{"formula": "Cs2CuBr7", "sg": "I4/mmm", "xc": "ML-r²SCAN+rVV10", "volume [Å³/atom]": 33.9}
{"formula": "La2CaF8", "sg": "C2/m, #12", "xc": "ML-r2SCAN", "volume [Å³/atom]": 14.1}
{"formula": "Ga2Ag3Y2", "sg": "C2/m, #12", "xc": "ML-r2SCAN", "volume [Å³/atom]": 20.5}
{"formula": "Ni4Cu6K6Sb3P5", "sg": "I-4, #82", "xc": "ML-r2SCAN", "volume [Å³/atom]": 20.5}